# Neural-network predictions for real and hypothetical materials

With ML-HSE06, we obtain for the (411) surface of Sr3Fe2O5Cl2 (space group I4/mmm) (from the bulk band edges) an E_vac − E_VBM of 5.43 eV.
Calculations on a (211) slab of MgNi2P2 (space group I4/mmm) with an ML model of the study of adsorption in HSE06+D4 (starting from r2SCAN+rVV10's structures) yield a ΔE_ads(COOH) at the HSE06-D4 level of -1.32 eV.
Calculations on amorphous aluminum tantalum oxynitride (Al0.9Ta0.1O0.8N0.533) with ML-r2SCAN (remark: a learned potential made the glass) yield a low-frequency dielectric constant of 10.7.
With ML-r2SCAN+rVV10, we obtain for amorphous Si78Mg22 oxynitride with 32% N (remark: a learned potential made the glass) an energy of formation from the elements of -2.30 eV per atom.
With ML-HSE06+SOC, we obtain for InxGa1−xAs (x = 0.625)/In0.125Al0.875As0.125Sb0.875, coherently strained to (001)-oriented InSb (remark: this method failed a lab check) a CBM of the second layer relative to the first layer of 1.40 eV.
With ML-r2SCAN, we obtain for K3TiO3(NH2) (space group P-1) an optical dielectric constant of 2.69.
Calculations on the S_i defect in SnGeSiS6 (space group P-1) (under the most favorable growth conditions for the defect) with ML-r2SCAN with HSE06 band edges (remark: further charges may be stable) yield a defect formation energy with EF halfway between the VBM and CBM of 0.91 eV.
Calculations on LiMnSb (space group P4/nmm) with ML-PBEsol yield a bulk modulus of 41.4 GPa.
Calculations on vanadium on the Zr site in BaZrO3 (space group I4/mcm) with ML-HSE06 (remark: further charges may be stable) yield a charge-state transition level (+/0) referenced to the VBM of 2.03 eV.
With ML-r2SCAN+rVV10 with HSE06 band edges, we obtain for KCl(001) with a Ni(111) overlayer an n-type Schottky barrier height of 2.65 eV.
With ML-r2SCAN, we obtain for Rb3Eu(AsO3)2 (space group Pnnm) an average electron effective mass of 10.6 m0.
With ML-r2SCAN, we obtain for the (1-20) surface of Ga14O20S (space group P-1) an E_vac − E_VBM of 6.96 eV.